Surrogate-model predictions for materials that may not exist (not calculations).

compound & symmetry & case & theory & remark & result \\
\hline
Ni$_{3}$PtW$_{4}$Se$_{16}$ & P3m1, trigonal & - & ML-r2SCAN+rVV10 & - & maximum plasma energy ħω_p 1.07 eV \\
Sc$_{2}$SnS$_{4}$ & Pnma, orthorhombic & Sn-site Sb (Sb$_{Sn}$), growth conditions giving the lowest defect formation energy & ML-r2SCAN+rVV10 with HSE06 band edges & further charges may be stable & formation energy (charge -1, Fermi level at VBM) 2.18 eV \\
P4TiSe4 & I-42m & at 300 K & ML-r2SCAN meta-GGA & - & ω at 90% κ$_{ph}$ accumulation 131 1/cm \\
ScTiO$_{3}$ & R$\bar{3}$, rhombohedral & - & ML-r2SCAN and r2SCAN+rVV10 & - & real part of the refractive index 2.39 \\
Ba$_{2}$CoNbO$_{6}$ & Fm$\bar{3}$m, cubic & - & ML-r2SCAN+U & - & largest phonon band gap 90 1/cm \\
ScPd & Pnma, orthorhombic & - & ML-r2SCAN meta-GGA & - & luminous transmittance T$_{lum}$ for a 10 nm thin film 35.4 % \\
Na$_{3}$K$_{3}$Y$_{4}$O$_{9}$ & R3m, rhombohedral & - & ML-HSE06, of the electrons alone, at long wavelengths & - & real part of the refractive index 1.75 \\
Ca$_{3}$Ni$_{2}$Zn$_{9}$ & Immm, orthorhombic & - & ML-r2SCAN meta-GGA & - & ratio of bulk to shear moduli (K/G) 2.29 \\
Y$_{8}$SnAs$_{3}$Te$_{4}$ & R$\bar{3}$m, rhombohedral & - & ML-r2SCAN+rVV10 & - & 11 component of the elastic stiffness tensor in Voigt notation 132 GPa \\
OPd3Cu2 & P4/mmm & - & ML-r2SCAN meta-GGA & - & 66 component of the elastic stiffness tensor in Voigt notation 51.3 GPa \\
Zr$_{3}$NiIr$_{2}$AgMg$_{2}$ & Amm2, orthorhombic & - & ML-r2SCAN meta-GGA & - & transverse elastic wave velocity v$_{t}$ 2.27 km/s \\
CoNbTe$_{4}$ & P2/m, monoclinic & - & ML-r2SCAN+rVV10 & - & elastic modulus 47.1 GPa \\
strontium thorate (SrThO$_{3}$) & Pnma, orthorhombic & Th vacancy (V$_{Th}$), growth conditions giving the lowest defect formation energy & ML-r2SCAN with HSE06 band edges & further charges may be stable & formation energy (charge 0, Fermi level at VBM) 6.16 eV \\
MnGa$_{2}$MoO$_{8}$ & Cmmm, orthorhombic & - & ML-r2SCAN+U & - & F$_{vib}$(100 K) 72.2 meV per atom \\
W$_{2}$B (101)–W (110) interface & - & - & ML-r2SCAN+rVV10 & this method failed a lab check & adhesion work (no more than twice the surface energy of the metal) 5.7 J/m2 \\
MnCo$_{2}$Al & P4/mmm, tetragonal & - & ML-r2SCAN meta-GGA & - & plasmonic quality factor −ε$_{1}$/ε$_{2}$ at 633 nm 0.00 \\